ML-hybrid DFT (HSE06) predicts that O vacancy in C16H17N3O4 (P-1) (remark: further charges may be stable) has a transition level ε(-/0) measured from the VBM of 2.89 eV.
ML-r2SCAN with HSE06 band edges gives Ge on Sb's site in Ba3MgSb2O9 (P63/mmc) (remark: further charges may be stable) a transition level ε(-/0) measured from the VBM of 1.42 eV.
ML-DD-RSH-CAM predicts that a Vac(Se) center in Li₂HgSiTe₃Se (Cm, monoclinic) (remark: further charges may be stable) has a transition level ε(-/0) measured from the VBM of 1.88 eV.
ML-hybrid DFT (HSE06) gives Li on Sr's site in SrLaSbTe (R3m) (remark: further charges may be stable) a transition level ε(-/0) measured from the VBM of 0.02 eV.
ML-DD-RSH-CAM gives Li on Cd's site in Cu2CdSiTeSe3 (Cm) (remark: further charges may be stable) a transition level ε(-/0) measured from the VBM of 0.06 eV.
ML-r2SCAN with HSE06 band edges predicts that a Vac(Ge) center in CaGe₄Se₉ (C2, monoclinic) (remark: further charges may be stable) has a transition level ε(-/0) measured from the VBM of 1.51 eV.
ML-r2SCAN+rVV10 with HSE06 band edges gives a K(Ba) center in Ba₂SiSe₄ (P2₁/m, monoclinic) (remark: further charges may be stable) a transition level ε(-/0) measured from the VBM of 0.57 eV.
ML-r2SCAN+rVV10 with HSE06 band edges gives a Vac(S) center in Ag₂Ga₂Te₃S (C2, monoclinic) (remark: further charges may be stable) a transition level ε(-/0) measured from the VBM of 0.98 eV.
ML-hybrid DFT (HSE06) predicts that a Vac(H) center in C₁₀H₆N₂O₄ (P-1, triclinic) (remark: further charges may be stable) has a transition level ε(-/0) measured from the VBM of 2.62 eV.
ML-r2SCAN with HSE06 band edges predicts that a N(O) center in V₂O₃(SeO₄)₂ (C2/c, monoclinic) (remark: further charges may be stable) has a transition level ε(-/0) measured from the VBM of 2.48 eV.
ML-r2SCAN with HSE06 band edges predicts that a Vac(Cu) center in Cu₂MgSiSe₃S (Cm, monoclinic) (remark: further charges may be stable) has a transition level ε(-/0) measured from the VBM of 0.11 eV.
ML-r2SCAN with HSE06 band edges gives a P(Ge) center in CuAlGeSe₄ (I-4, tetragonal) (remark: further charges may be stable) a transition level ε(-/0) measured from the VBM of 1.41 eV.